Rough figures, taken from calculations and perturbed at random

Crystal  Space group  Case  Method  Remark  Result
monoclinic HfO2  P2_1/c  complex formed by Hf-site Ti and an O self-interstitial (Ti(Hf)–O(i))  approximate HSE06 hybrid DFT  -  trap level E_t − E_v (0/2-) 2.46 eV
alpha-quartz GeO2  P3121  Al on Ge's site next to a vacancy of O  approximate HSE06 hybrid DFT  -  trap level E_t − E_v (0/-) 3.51 eV
HfZrO4  Pc  complex formed by Hf-site W and Hf-site Y (W(Hf)–Y(Hf)), alloy in an ordered configuration  approximate HSE06 hybrid DFT  some electrons of W_Hf–Y_Hf(-4) may be the host's own; some electrons of W_Hf–Y_Hf(-5) may be the host's own; W_Hf–Y_Hf(-5) may not be converged  trap level E_t − E_v (4-/5-) 5.16 eV
wurtzite AlN  P6_3mc  N self-interstitial (N(i))  approximate HSE06 hybrid DFT  -  trap level E_t − E_v (2+/+) 0.55 eV